Estimated by a model fitted to DFT

ML-r2SCAN+rVV10 run on tetragonal MnGa (001)/rhombohedral RbDyS2 (10-11) interface (remark: this method failed a lab check: work of separation) finished: separation work = 1.2 J/m2
ML-r2SCAN+rVV10 run on TiO2 (110) (P42/mnm)/cubic MgSe2 (110) interface finished: separation work = 1.2 J/m2
ML-r2SCAN+rVV10 run on cubic LiBr (110)/orthorhombic Rb2Se3 (010) interface finished: separation work = 0.33 J/m2
ML-r2SCAN+rVV10 run on cubic BaO (100)/cubic SrO (100) interface finished: separation work = 0.55 J/m2
ML-r2SCAN+rVV10 run on W5Si3-type V5Si3 (101)/cubic RuAl (100) interface finished: separation work = 5.67 J/m2
ML-r2SCAN+rVV10 run on cubic LaB6 (111)/rhombohedral CrGeTe3 (0001) interface (remark: this method failed a lab check: work of separation) finished: separation work = 0.49 J/m2
ML-r2SCAN+rVV10 run on orthorhombic V6Si5 (110)/monoclinic MoO2 (10-1) interface finished: separation work = 2.5 J/m2
ML-r2SCAN+rVV10 run on orthorhombic Ru4Si3 (001)/cubic Ir (110) interface finished: separation work = 5.96 J/m2
ML-r2SCAN+rVV10 run on tetragonal BaTiO3 (110)/tetragonal CdSiAs2 (101) interface finished: separation work = 0.62 J/m2
ML-r2SCAN+rVV10 run on hexagonal V2AlC (0001)/NaCl-type NaI (100) interface (remark: this method failed a lab check: work of separation) finished: separation work = 0.75 J/m2
ML-r2SCAN+rVV10 run on Hf (0001)/antifluorite-type Na2O (111) stack (remark: this method failed a lab check: a work of adhesion's change between two substrates) finished: ideal work of separation (W_sep) = 0.62 J/m2
ML-r2SCAN+rVV10 run on face-centered cubic Pb (111)/hexagonal ZrB2 (10-11) interface finished: separation work = 1.73 J/m2
ML-r2SCAN+rVV10 run on monoclinic Pd5B2 (100)/tetragonal Mo5Si3 (101) interface finished: separation work = 4.03 J/m2
ML-r2SCAN+rVV10 run on P-3m1 Ni2In3(10-10) on I4/mcm Hf2Ge(101) finished: separation work = 2.98 J/m2
ML-r2SCAN+rVV10 run on P-3m1 MgI2(01-11) on P-3m1 La2O2S(01-11) finished: separation work = 0.95 J/m2
ML-r2SCAN+rVV10 run on tetragonal Mo5Si3 (101)/tetragonal Ti5Se4 (100) interface finished: separation work = 1.7 J/m2
ML-r2SCAN+rVV10 run on P-421m AgYTe2(001) on P4/nmm Ba2OTe(001) finished: separation work = 0.5 J/m2
ML-r2SCAN+rVV10 run on trigonal MgBr2 (0001)/cubic BeS (110) interface finished: separation work = 0.2 J/m2
ML-r2SCAN+rVV10 run on oP10-CrB4 (100)/tetragonal Nb3B2 (111) interface finished: separation work = 5.19 J/m2
ML-r2SCAN+rVV10 run on orthorhombic ZnSb (010)/cubic ZnFe2O4 (110) interface finished: separation work = 1.09 J/m2
ML-r2SCAN+rVV10 run on Be (0001)/rutile-type OsO2 (110) stack (remark: this method has passed no lab check, and failed one on pairs that react) finished: ideal work of separation (W_sep) = 3.16 J/m2
ML-r2SCAN+rVV10 run on cubic NdSe (100)/hexagonal NbAu2 (10-11) interface finished: separation work = 2.04 J/m2
ML-r2SCAN+rVV10 run on monoclinic MoO2 (10-1)/orthorhombic MoP2 (010) interface finished: separation work = 1.66 J/m2
ML-r2SCAN+rVV10 run on orthorhombic ScAlN2 (010) [wurtzite (10-10)]/tetragonal Ba2OTe (001) interface finished: separation work = 1.29 J/m2
ML-r2SCAN+rVV10 run on trigonal MgBe2N2 (10-11)/hexagonal ZnO (11-20) interface finished: separation work = 1.12 J/m2
ML-r2SCAN+rVV10 run on hexagonal Pr (0001)/rhombohedral CdCl2 (0001) interface (remark: this method failed a lab check: work of separation) finished: separation work = 1.14 J/m2
ML-r2SCAN+rVV10 run on cubic MgAu (110)/orthorhombic Hf3AlN (001) interface finished: separation work = 2.34 J/m2
ML-r2SCAN+rVV10 run on orthorhombic ZrSi (001)/rhombohedral BaTiF6 (01-12) interface (remark: this method failed a lab check: work of separation) finished: separation work = 0.99 J/m2
ML-r2SCAN+rVV10 run on cubic K2PdCl6 (111)/monoclinic PbTi3O7 (001) interface finished: separation work = 0.4 J/m2
ML-r2SCAN+rVV10 run on tetragonal BPO4 (100)/hexagonal CdS (10-10) interface finished: separation work = 0.47 J/m2
ML-r2SCAN+rVV10 run on cubic YMg (111)/cubic Li2Te (111) interface (remark: this method failed a lab check: work of separation) finished: separation work = 0.93 J/m2
ML-r2SCAN+rVV10 run on P63/mmc Cd(10-11) on I4/mmm NbPd3(001) finished: separation work = 2.87 J/m2